Sr$_3$Ba$_6$Ag$_4$Rb$_2$Se$_{12}$ (R3) | ML-G0W0 with spin-orbit coupling | estimated energy band gap 2.9 eV
amorphous Al$_{34.1}$Ca$_{17.6}$O$_{7.2}$N$_{41}$ | ML-r2SCAN (remark: a learned potential made the glass) | ε(0) 12
AgBa$_6$Si$_2$ (Immm), (1 1 0) facet | ML-RPBE | RPBE E$_{ad}$(OH) -2.0 eV
AgAsP$_2$Se$_6$ (R$\bar{3}$) | ML-r2SCAN+rVV10 | electron effective mass 0.9 m_0
TlAgHfS3 (P21/m) | ML-r2SCAN and r2SCAN+rVV10 | ε(0) 26
MoBiSrLiO$_6$ (P2$_1$) | ML-r2SCAN | ε(0) 24
CrMnSb2 (P-3m1) | ML-PBEsol | ρ(300 K) 30 μΩ cm
β-Al$_{1.25}$Ga$_{0.75}$O$_3$/β-Al$_{1.25}$In$_{0.5}$Ga$_{0.25}$O$_3$ heterostructure, coherently strained to (010)-oriented β-Al$_{1.25}$Ga$_{0.75}$O$_3$ | an ML model of a dielectric-dependent hybrid + spin-orbit coupling (remark: this method failed a lab check) | CBO (β-Al$_{1.25}$In$_{0.5}$Ga$_{0.25}$O$_3$ − β-Al$_{1.25}$Ga$_{0.75}$O$_3$) -1.1 eV